At the ML-r2SCAN level, amorphous Fe63P28Co9 (remark: a learned potential made the glass) shows a density ρ of 7.0 g/cm^3.
According to ML-r2SCAN+rVV10, a-Ge–Te–S (4 at.% Ge, 24 at.% Te and 72 at.% S) (remark: a learned potential made the glass) has a density ρ of 3.2 g/cm^3.